ML estimates for materials that may not exist

* ZrBi17SbAs3 (I4/mmm): ML-r²SCAN elastic shear modulus 13.7 GPa
* Lu3TaO6 (C2/m): ML-r²SCAN formation enthalpy -3.44 eV atom⁻¹
* CdFePdF6 (C2): ML-HSE06 electronic dielectric constant 2.65
* Co3Pt5 (Cmmm), v_Pt[0] center, under platinum-rich conditions: ML-r²SCAN E_f 1.57 eV